In what follows, the ML-estimated c-axis lattice constant of NbMgBaF (P4/nmm, no. 129) is taken as 16.08 Å.